Machine-learning estimates, not calculations

{"compound": "interface between Sr(001) and rhombohedral oxyfluoride-structured YOF(0001)", "method": "ML-r2SCAN+rVV10", "remark": "this method failed a lab check: a work of adhesion's change between two substrates", "interface separation energy [J/m^2]": 0.5}
{"compound": "LiF(100) (Fm3̄m)/KMgH₃(100) (Pm3̄m) junction", "method": "ML-r2SCAN+rVV10", "work of separation per unit area [J/m^2]": 0.2}